ML estimates for materials that may not exist

With ML-DFT (r2SCAN), we obtain for RbMg2BO3F2 [R32, #155] an electronic dielectric constant of 2.14.
Calculations on Mo14Tl4N21 [P-6, #174] with ML-DFT (r2SCAN) yield a G-modulus of 60 GPa.
Calculations on Zn_Se in MgZn3Se4 [P-43m, #215] with ML-DD-RSH-CAM (remark: further charges may be stable) yield a (+/0) charge transition level above the VBM of 2.30 eV.
Calculations on WVTa2F4 [C2/m, #12] with ML-DFT (r2SCAN) yield a G-modulus of 31.1 GPa.
With ML-HSE06+SOC, we obtain for an InAs0.5Sb0.5/In0.875Al0.125Sb heterostructure on InSb(110) (remark: this method failed a lab check) a barrier height for electrons going from InAs0.5Sb0.5 to In0.875Al0.125Sb of 0.69 eV.
With ML-HSE06+SOC, we obtain for In0.1875Ga0.8125N/AlN on AlN(0001) (remark: this method failed a lab check) a barrier height for electrons going from In0.1875Ga0.8125N to AlN of 1.72 eV.
With ML-r2SCAN+rVV10, we obtain for melt-quenched amorphous Se0.47Ge0.28Si0.25 (remark: a learned potential made the glass) a volumetric mass density of 3.98 g/cm3.
Calculations on GeSeTe [P2_1/c, #14] with ML-r2SCAN+rVV10 yield an average lattice thermal conductivity κL at 300 K without isotope scattering (Boltzmann transport equation, r2SCAN) of 1.12 W/(m·K).